Estimates for ideal, clean interfaces

compound & functional & remark & W$_{sep}$ [J/m^2] \\
\hline
AgAlTe$_{2}$(101)/AlSb(110) interface & ML-estimated r2SCAN+rVV10 & - & 0.64 \\
Cmcm VB(010) on P63/mmc Pm(0001) & ML-estimated r2SCAN+rVV10 & - & 3.47 \\
Fm-3m GdSb(100) on Fd-3m Si(100) & ML-estimated r2SCAN+rVV10 & this method failed a lab check: work of separation & 1.54 \\
Li(110)–B-terminated Mo$_{2}$B(001) interface & ML-estimated r2SCAN+rVV10 & this method has passed no lab check, and failed one on pairs that react & 2.4 \\
AgAlSe$_{2}$(101)/cubic C(110) interface & ML-estimated r2SCAN+rVV10 & - & 1.38 \\
Pt$_{3}$Sn(111)–Zr-terminated ZrB$_{2}$(0001) interface & ML-estimated r2SCAN+rVV10 & this method has passed no lab check, and failed one on pairs that react & 4.86 \\
Li(110)/BaMoO$_{3}$(111) interface & ML-estimated r2SCAN+rVV10 & - & 1.54 \\
Al(111)–SnO$_{2}$(100) interface & ML-estimated r2SCAN+rVV10 & this method failed a lab check: a work of adhesion's change between two substrates & 3.29 \\
ZrTe$_{2}$(0001)/Nb$_{2}$AlC(0001) interface & ML-estimated r2SCAN+rVV10 & - & 1.85 \\
ErMg(111)/LaZn$_{5}$(0001) interface & ML-estimated r2SCAN+rVV10 & - & 3.01 \\
Ba(110)–Sr-terminated SrZrO$_{3}$(101) interface & ML-estimated r2SCAN+rVV10 & this method failed a lab check: a work of adhesion's change between two substrates & 0.8 \\
Fe$_{2}$O$_{3}$(0001)/SiO$_{2}$(101) (P4$_{1}$2$_{1}$2) interface & ML-estimated r2SCAN+rVV10 & - & 2.21 \\
NaNO$_{3}$(0001)/SiO$_{2}$(101) (I$\bar{4}$2d) interface & ML-estimated r2SCAN+rVV10 & - & 1.64 \\
VB$_{2}$(10$\bar{1}$2)/Ga$_{2}$Te$_{5}$(121) interface & ML-estimated r2SCAN+rVV10 & this method failed a lab check: work of separation & 2.22 \\
In(101)/SiO$_{2}$(001) (I$\bar{4}$2d) interface & ML-estimated r2SCAN+rVV10 & this method failed a lab check: work of separation & 1.26 \\
ScTe(10$\bar{1}$0)/bcc W(110) interface & ML-estimated r2SCAN+rVV10 & - & 1.53 \\
Im-3m Li(110) on R32 Ni3Se2(10-11) & ML-estimated r2SCAN+rVV10 & - & 1.8 \\
Pt(111)/VB$_{2}$(10$\bar{1}$1) interface & ML-estimated r2SCAN+rVV10 & - & 3.83 \\
PtSi(011)/YIr$_{2}$(110) interface & ML-estimated r2SCAN+rVV10 & - & 3.91 \\
Fm-3m Pb(100) on P63/mmc BaNiO3(11-20) & ML-estimated r2SCAN+rVV10 & this method failed a lab check: work of separation & 0.99 \\
P4/mbm Hf3Ge2(100) on Pm-3m SrHg(100) & ML-estimated r2SCAN+rVV10 & - & 1.93 \\
TiSi$_{2}$(001) (Fddd)/Pb$_{2}$ZrTiO$_{6}$(110) [perovskite (100)] interface & ML-estimated r2SCAN+rVV10 & this method failed a lab check: work of separation & 1.61 \\
InTe(111)/LaPb$_{3}$(111) interface & ML-estimated r2SCAN+rVV10 & - & 0.84 \\
TiRu(111)/Tb(10$\bar{1}$1) interface & ML-estimated r2SCAN+rVV10 & - & 3.94 \\